Predictions of a model fitted to DFT for real and hypothetical materials (not first-principles results).

Task: estimate the ML-r²SCAN+rVV10 result for glassy lanthanum magnesium oxide (La0.62Mg0.38O1.31) (remark: a learned potential made the glass).
Answer: density 5.44 g/cm³

Task: estimate the ML-r²SCAN result for non-crystalline W-Nb (26 at.% Nb, balance W) (remark: a learned potential made the glass).
Answer: density 15.58 g/cm³

Q: What does ML-r²SCAN+rVV10 give for glassy silicon boron zinc oxide (Si0.5B0.28Zn0.22O1.64) (remark: a learned potential made the glass)?
A: The density is 2.65 g/cm³.

Task: estimate the ML-r²SCAN result for glassy Ni-N-Mo (27 at.% N and 24 at.% Mo, balance Ni) (remark: a learned potential made the glass).
Answer: density 8.30 g/cm³

Q: What does ML-r²SCAN+rVV10 give for glassy silicon germanium barium oxide (Si0.39Ge0.31Ba0.3O1.7) (remark: a learned potential made the glass)?
A: The density is 3.99 g/cm³.

Task: estimate the ML-r²SCAN+rVV10 result for glassy Te-Ge-Sn-In (24 at.% Ge, 20 at.% Sn and 11 at.% In, balance Te) (remark: a learned potential made the glass).
Answer: density 5.85 g/cm³

Q: What does ML-r²SCAN+rVV10 give for glassy S-In-Ge (19 at.% In and 2 at.% Ge, balance S) (remark: a learned potential made the glass)?
A: The density is 3.15 g/cm³.

Task: estimate the ML-r²SCAN+rVV10 result for glassy Sn-Sr-O (cation ratio Sn:Sr = 76:24) (remark: a learned potential made the glass).
Answer: density 5.98 g/cm³